A fitted model's guesses for materials that may not exist (not calculations)

Si0.76B0.22Zr0.02O0.667N0.815 glass; ML-r²SCAN with HSE06's shift (remark: a learned potential made the glass; this method failed a lab check); predicted optical band gap (Tauc) 4.3 eV
SrCaBN2I (Cm); ML-DFT (r2SCAN) (remark: without LO-TO splitting); highest phonon wavenumber at q = 0 (without LO–TO splitting) 1819 cm^-1
rhombohedral Co5 P1 Sb3 Si12 Ti10 (R3, rhombohedral), interchange of one P atom and one Si atom, charge: 0; ML-DFT (r2SCAN); energy cost of swapping two nearby atoms -0.1 eV
Sr2TbTaO6 (P21/c); ML-DFT (r2SCAN); static relative permittivity 28